| formula | symmetry | functional | shear modulus [GPa] |
|---|---|---|---|
| scandium niobium silicide (Sc2NbSi3) | C2/m, #12 | ML-r²SCAN | 75 |